Values estimated by a neural network for materials that may not exist.

We ran ML-HSE on a nitrogen-on-oxygen substitution in As₂WO₈ (Cm) (remark: further charges may be stable) and found that its transition level ε(0/-) measured from the VBM is 2.15 eV.
We ran ML-HSE on a selenium vacancy defect in Ga₂GeSe (I-42d) (remark: further charges may be stable) and found that its transition level ε(0/-) measured from the VBM is 0.85 eV.
When N on O's site in BeO (P63mc) is calculated with ML-HSE (remark: further charges may be stable), the transition level ε(0/-) measured from the VBM is 2.61 eV.
We ran ML-HSE on a barium vacancy defect in Zn₄Y₈Ba₅O₂₁ (I4/m) (remark: further charges may be stable) and found that its transition level ε(0/-) measured from the VBM is 0.47 eV.
We ran ML-HSE on an oxygen-on-sulfur substitution in hafnium trisulphide (P2₁/m) (remark: further charges may be stable) and found that its transition level ε(0/-) measured from the VBM is 1.97 eV.
When a zirconium-on-erbium substitution in erbium(III) phosphate (I4₁/amd) is calculated with ML-HSE (remark: further charges may be stable; 4f levels left out), the transition level ε(0/-) measured from the VBM is 7.67 eV.
When an antimony-on-tin substitution in Sn₂Mg₂As₃P (C2) is calculated with ML-HSE (remark: further charges may be stable), the transition level ε(0/-) measured from the VBM is 1.58 eV.
When N on S's site in TeS (P1) is calculated with ML-r²SCAN+rVV10 with HSE06 band edges (remark: further charges may be stable), the transition level ε(0/-) measured from the VBM is 0.44 eV.